Estimated by a model fitted to DFT

tetragonal BaTe3(101) grown on rhombohedral RbTmS2(10-14) by surrogate r2SCAN+rVV10 -> ideal work of separation 0.59 J m-2
R-3m Sb(0001) on P63/mcm Zr5Al3C(0001) by surrogate r2SCAN+rVV10 -> ideal work of separation 1.95 J m-2
rock-salt TbTe(100) grown on sillenite Bi12GeO20(100) by surrogate r2SCAN+rVV10 (remark: this method failed a lab check: work of separation) -> ideal work of separation 1.44 J m-2
P63/mmc Ru(0001) on R-3c Ni3C(10-14) by surrogate r2SCAN+rVV10 -> ideal work of separation 4.3 J m-2
P21/m HfSe3(10-1) on Fm-3m K2S(110) by surrogate r2SCAN+rVV10 -> ideal work of separation 0.59 J m-2
P6/mmm ScB2(10-11) on Fm-3m TaC(100) by surrogate r2SCAN+rVV10 -> ideal work of separation 2.36 J m-2
orthorhombic IrSi(101) grown on β′-NbRu(110) by surrogate r2SCAN+rVV10 -> ideal work of separation 4.94 J m-2
cubic Sr3SnO(100) grown on rhombohedral BaSnF6(10-10) by surrogate r2SCAN+rVV10 (remark: this method failed a lab check: work of separation) -> ideal work of separation 2.12 J m-2